Predictions of a model fitted to DFT

When TiPTe [Immm] is calculated with ML-DFT (r2SCAN), the estimated electronic band gap is 0.00 eV. When Y7CaGe8Te24 [R3, No. 146] is calculated with ML-r2SCAN+rVV10, quasi-harmonic to first order, the direction-averaged linear expansion coefficient α_L(300 K) computed with the r2SCAN functional is 10.9 ×10⁻⁶ K⁻¹. When ML h-BN contacted by ZrC(100) is calculated with ML-r2SCAN+rVV10, the rigid work of separation is 0.36 J m-2. We ran ML-DFT (r2SCAN) on a neutral Si vacancy in VCu7Si8 [P-1] (Si-rich) and found that its E_form is 0.65 eV.